Surrogate-model predictions

bulk 2H-MoS2, vacancy left by a missing S atom immediately neighbouring Si substituting for Mo by surrogate HSE06 (remark: shallow levels aren't counted) -> 0/-1 charge-state transition energy above the VBM 0.18 eV
ZrO2 (P42/nmc), La_i in the +3 charge state, tetragonal by surrogate r2SCAN -> migration energy 2.39 eV